Estimates, from a fitted model

# ML-estimated c-axis length [Å]; ML-estimated heat conductivity [W/(cm K)]; ML-estimated formation enthalpy [eV/at.]; ML-estimated bulk modulus [GPa]; ML-estimated Debye θ [kelvins]
InFeCl6 (P-31c): 18.78, 0.015, -1.19, 18.1, 200
K0.06Rb0.94NaO (P4/nmm): 7.56, 0.014, -1.34, 34.8, 270
NiPdF6 (R-3): 14.57, 0.039, -1.72, 41.9, 350
DyIn2Pt5 (I4/mmm): 13.89, 0.23, -0.76, 170, 240
Ce3TaO6F3 (P6_3/m): 7.03, 0.022, -3.88, 136, 380
CaBrH13O9 (R3): 8.10, 0.012, -1.15, 30.8, 360
Na0.6K0.4LaH2S2O9 (P3_121): 10.82, 0.016, -2.08, 45.0, 370
Ba4P2O (I4/mmm): 18.42, 0.008, -1.64, 42.5, 210
Yb7GaGe12Ru4 (P4/m): 4.971, 0.022, -0.65, 101, 260
MnCu2SnTe4 (I-42m): 11.96, 0.023, -0.27, 46.8, 190
La2Co17 (R-3m): 11.01, 0.17, -0.06, 128, 350
Sr2Co(N3O6)2 (R-3): 13.19, 0.017, -0.98, 37.4, 290
DyCr2Fe10 (I4/mmm): 4.901, 0.08, 0.00, 142, 390
Zr5BAs3 (P63/mcm): 5.57, 0.09, -1.18, 147, 380
SrIn9Cu (P6_3/mmc): 9.39, 0.26, -0.18, 45.8, 180
Ge0.51Sn0.49Bi4Te7 (P-3m1): 26.47, 0.0077, -0.21, 35.0, 150
Yb7AlNi4Ge12 (P4/m): 4.440, 0.08, -0.68, 97, 270
Cu12Ge17(B4O29)2 (P-4): 6.50, 0.057, -1.81, 90, 470
SrB6Pd12 (R-3m): 9.58, 0.27, -0.37, 170, 310
Dy2Y3Sb3 (P63/mcm): 6.41, 0.079, -1.14, 70, 250
NaCdSb (P4/nmm): 7.32, 0.012, -0.38, 30.5, 180
Ho5BiPd2 (I4/mcm): 7.17, 0.027, -0.80, 67, 180
Ti0.37Zr0.63Te2 (P-3m1): 8.13, 0.030, -0.93, 28.4, 180
Fe1.77Cr0.23O3 (R-3c): 14.32, 0.08, -1.79, 209, 590
La0.8Sm0.2Al2Ge2 (P-3m1): 8.94, 0.22, -0.55, 73, 310
Yb2TeO2 (I4/mmm): 10.09, 0.027, -2.93, 90, 250
CaPrAlO4 (I4/mmm): 12.97, 0.036, -3.58, 156, 580
ZrHgO3 (R-3c): 13.88, 0.032, -2.42, 165, 340
RbFePHO5 (P4_32_12): 10.18, 0.026, -2.07, 52, 400
Sr3Lu(AlO3)3 (R-3): 13.56, 0.020, -3.48, 106, 440
Gd3LaWO9 (P6_3): 8.33, 0.014, -3.44, 139, 380
GeBiPd (P6_3mc): 6.98, 0.13, -0.27, 88, 190